# A fitted model's guesses for known or invented materials (not simulated directly)

CuZn(110) on KBr(110) (rock salt structure); ML-r²SCAN+rVV10 with HSE06 band edges; ΦBn 2.6 eV
Zn2Ni3La3 (P21, No. 4), (1 0 2) surface plane; ML-r²SCAN; surface energy per unit area 1.0 J m-2
Ga6GeP2Se2S (P1, No. 1); ML-r²SCAN; isotope-pure κph at T = 300 K, averaged over directions (BTE, r2SCAN) 12 W/(m K)
PtBi2 contact to AlGaN2 (10-10); ML-r²SCAN with HSE06 band edges (remark: this method failed a lab check); ΦBn 2.1 eV
monolayer PtSe2 on Sn(101); ML-r²SCAN+rVV10 with HSE06 band edges (remark: this method failed a lab check); ΦBn 0.7 eV
Al2GaInS6 (C2/c, No. 15); ML-r²SCAN; G-modulus 24 GPa
Ti3GeO (Cmcm), neutral O vacancy, O-rich; ML-r²SCAN; formation energy E_f 5.7 eV
Cr10BaS16 (P-1, No. 2), chlorine-on-sulfur substitution (ClS); ML-r²SCAN with HSE06 band edges (remark: further charges may be stable); E(0/1+) - E_VBM 1.4 eV